Throughout this document, values are a machine-learned model's estimates of what the named functional would produce, not calculations or measurements. Some random noise has been added.

Estimated interface segregation energy (lowest-energy interface site minus semiconductor bulk site) for Bi substituting for Si at the plane of contact between amorphous La0.8Si0.2O1.6 and Si(001) (remark: an idealized interface; a learned potential made the glass) (ML-predicted r2SCAN): -0.2 eV.
Q: What is the ML-predicted r2SCAN bulk-to-interface segregation energy for S at a site normally held by Si at the boundary between SiGe(110) and a film of Tm (hcp) (remark: an idealized interface)? A: about -3.8 eV.
In this work, the neutral-pair binding energy (positive when the pair is more stable than its separate neutral parts) for the nearest-neighbour configuration of an extra O atom between lattice sites and Se on the O sublattice in α-Al2O3 at the ML-predicted HSE06 level is 0.19 eV.
The table lists the ML-predicted HSE06 pairing energy (isolated neutral defects minus neutral pair, positive if bound) for the Cr_i defect and one Si atom in place of a host Cu atom on neighbouring sites in Cu2O as about 1.8 eV.
Going by ML-predicted HSE06, the binding energy (separated minus paired, all defects neutral) for Zr at an interstitial site with the Re-on-Si substitution as its nearest neighbour in silicon should be 1.9 eV.
System: the Br-on-Si substitution adjacent to W at a site normally held by Ge in SiGe, ordered as zinc blende (the real alloy is random); functional: ML-predicted HSE06; neutral-state binding energy: about 1.72 eV.
The ML-predicted HSE06 number for the binding energy (energy released when two neutral defects form a neutral pair) of a defect pair in silicon with a single Mo interstitial next to a substitutional Cl atom is 1.66 eV.
The ML-predicted r2SCAN+rVV10 value of the relaxed separation work for Mo(110) on pseudobrookite-type Ta3N5(110) with S at a dose of 1.1e15 cm^-2 trapped beneath the film (remark: this method failed its lab check) is 0.7 J/m².
According to ML-predicted HSE06, the pairwise binding energy for an interstitial Mn atom next to an extra Cl atom between lattice sites in zinc-blende CdTe (remark: all defects neutral) equals about 2.2 eV.
Going by ML-predicted HSE06, the trap binding energy (last interstitial only, all species neutral, positive if trapped) for an extra Ta atom between lattice sites held at a monovacancy with two S substituted in its first shell in silicon should be about 2.6 eV.
Estimated interstitial binding energy (relative to the existing neutral cluster and a distant neutral interstitial, positive if bound) for a vacancy with two Se on neighbouring lattice sites in germanium after capturing an interstitial Cu atom (ML-predicted HSE06): about 2.74 eV.
Entry for zinc-blende GaSb containing a single Cr interstitial and the B_Ga substitutional defect as nearest neighbours: ML-predicted HSE06 association energy (energy released on pairing, with all species neutral) = about 1.5 eV.
Using ML-predicted HSE06, we find that the sequential binding energy (energy with which the preformed neutral cluster holds one further neutral interstitial) for the complex formed when the Zr interstitial joins the vacancy-dopant cluster C2V in Si (Fd-3m) is 5.31 eV.
ML-predicted HSE06 pair binding energy (energy of the isolated neutral defects minus that of the neutral pair) for the Au_i defect next to the Mg-on-Si substitution in SiGe, ordered as zinc blende (the real alloy is random): about 1.5 eV.
Entry for the Cd-on-Zr substitution next to the Zn-on-Si substitution in ZrSiO4: ML-predicted HSE06 association energy (energy released on pairing, with all species neutral) = -0.14 eV.
